A fitted model's guesses for materials that may not exist

Q: What does ML-r²SCAN give for lithium scandium tetrafluoride (space group P4/nbm, tetragonal)?
A: The static dielectric constant is 9.5.

Q: What does ML-HSE06 give for Na5H7S4O18 (space group P-1, triclinic)?
A: The static dielectric constant is 5.94.

Task: estimate the ML-r²SCAN result for Mg2AlNbO6 (space group Pna2_1, orthorhombic).
Answer: static dielectric constant 17.3

Task: estimate the ML-r²SCAN+U and HSE06 result for Na3Cr3GeO8 (space group R-3m, rhombohedral).
Answer: static dielectric constant 8.6

Q: What does ML-r²SCAN give for K2Rb2TeP2O10 (space group P-1)?
A: The static dielectric constant is 7.3.

Q: What does ML-HSEsol give for Li3YScBS6 (space group R3m)?
A: The static dielectric constant is 14.7.

Q: What does ML-r²SCAN give for Hf3RuPbC3O12 (space group P-1, triclinic)?
A: The static dielectric constant is 18.0.

Task: estimate the ML-r²SCAN result for Pb2P2O7 (space group C2/m).
Answer: static dielectric constant 19.1

Q: What does ML-r²SCAN+U and HSE06 give for NaCoCe2(CO3)4F (space group P6_3/mmc, hexagonal)?
A: The static dielectric constant is 11.9.

Task: estimate the ML-r²SCAN result for Li4CaYTa2SiN7 (space group P-1, triclinic).
Answer: static dielectric constant 24.4

Task: estimate the ML-r²SCAN result for CaLu2SnO6 (space group R-3, rhombohedral).
Answer: static dielectric constant 13.5

Task: estimate the ML-r²SCANh result for KNaBaMgI6 (space group Cc, monoclinic).
Answer: static dielectric constant 8.0

Q: What does ML-r²SCAN give for C12H11ClN4O (space group P-1, triclinic)?
A: The static dielectric constant is 4.08.

Task: estimate the ML-r²SCAN and r²SCAN+rVV10 result for YBTe3 (space group Ama2, orthorhombic).
Answer: static dielectric constant 10.4

Task: estimate the ML-r²SCANh result for Bi2CaGeO6 (space group R3, rhombohedral).
Answer: static dielectric constant 29.3

Task: estimate the ML-r²SCANh result for K6Ge10O23 (space group Amm2).
Answer: static dielectric constant 8.2

Q: What does ML-r²SCAN give for LuNO4 (space group I4_1/a, tetragonal)?
A: The static dielectric constant is 11.2.

Task: estimate the ML-r²SCAN, with HSE06's ε∞ result for Pd2As2O7 (space group C2/c, monoclinic).
Answer: static dielectric constant 6.46

Q: What does ML-r²SCAN give for Fr2HgF4 (space group I4/mmm, tetragonal)?
A: The static dielectric constant is 10.6.

Task: estimate the ML-r²SCAN+rVV10 and HSE06 result for Sr2EuTe3 (space group P-3m1, trigonal).
Answer: static dielectric constant 10.3

Q: What does ML-r²SCAN give for Cs2SiTeSeS (space group C2/m, monoclinic)?
A: The static dielectric constant is 6.6.

Q: What does ML-r²SCAN give for Ba3ZrPb2O9 (space group P-3m1)?
A: The static dielectric constant is 36.1.

Task: estimate the ML-r²SCAN result for ordered Mg0.4Hg0.6Ag4Ge2Te2.8Se4.2 (space group Cc, monoclinic).
Answer: static dielectric constant 14.5

Task: estimate the ML-r²SCAN and r²SCAN+rVV10 result for K6MgTe4 (space group P6_3mc, hexagonal).
Answer: static dielectric constant 6.6

Q: What does ML-r²SCAN+rVV10 give for Mn4TlIn3Sb4S15 (space group P1, triclinic)?
A: The static dielectric constant is 24.8.

Q: What does ML-r²SCAN give for NaTbO2 (space group R-3m)?
A: The static dielectric constant is 14.6.

Task: estimate the ML-r²SCAN and r²SCAN+rVV10 result for Cu5V2O10 (space group P-3m1, trigonal).
Answer: static dielectric constant 10.4

Q: What does ML-r²SCAN give for CdPtO2(OH)2 (space group P2_1/c, monoclinic)?
A: The static dielectric constant is 9.3.

Task: estimate the ML-r²SCAN+U, with HSE06's ε∞ result for MnBMoO7 (space group P-1, triclinic).
Answer: static dielectric constant 8.9

Task: estimate the ML-r²SCAN result for Ge5V3O12F (space group P-1, triclinic).
Answer: static dielectric constant 17.2

Task: estimate the ML-HSE06 result for MnS2 (space group P-421m).
Answer: static dielectric constant 14.3

Task: estimate the ML-r²SCAN result for Mg4Al6O12Te (space group I-43m).
Answer: static dielectric constant 6.28